Calculated results with some random noise added

approximate HSE06 run on HfO2 (Pca21), substitutional silicon on the hafnium sublattice beside a nitrogen atom occupying an oxygen site finished: transition level above valence band (+1/-1) = 2.32 eV
approximate HSE06 run on corundum (Al2O3), C_Al substitutional defect directly beside F at a site normally held by O (remark: C_Al–F_O can rearrange into a lower defect) finished: position of the +2/+1 level above the VBM = 4.74 eV
approximate HSE06 run on α-quartz SiO2 (P3221), Mg on Si's site next to interstitial Na (remark: the host may rearrange around Mg_Si–Na_i(+2); the host may rearrange around Mg_Si–Na_i(+1)) finished: position of the +2/+1 level above the VBM = 0.19 eV
approximate HSE06 run on HfZrO4 (Pc), W_Hf substitution beside substitutional Al on the Zr sublattice, an ordered alloy (remark: some electrons of Al_Zr–W_Hf(-4) may be the host's own) finished: transition level above valence band (-3/-4) = 5.13 eV
approximate HSE06 run on wurtzite AlN, Si-on-Al substitution adjacent to a vacancy on the N sublattice finished: 0/-1 thermodynamic level (from VBM) = 4.42 eV
approximate HSE06 run on monoclinic ZrO2 (P21/c), C on O's site next to F on O's site finished: thermodynamic charge transition level (+5/-1) from the valence band = 2.94 eV
approximate HSE06 run on wurtzite GaN (P63mc), one Be atom in place of a host Ga atom and the V_Ga defect side by side (remark: Be_Ga–v_Ga(+1) can rearrange into a lower defect; the host may rearrange around Be_Ga–v_Ga(+1); Be_Ga–v_Ga(0) can rearrange into a lower defect; Be_Ga–v_Ga can rearrange into a lower defect) finished: ε(+1/0) referenced to the valence band edge = 0.92 eV